Estimated by a model fitted to DFT

| compound | system | method | remark | charge transition level (+4/+3) below the conduction band minimum [eV] |
|---|---|---|---|---|
| rock-salt MgO | single Al atom replacing Mg paired with one Fe atom in an interstitial position at nearest-neighbour distance | estimated HSE06 | shallow levels aren't counted | 5.6 |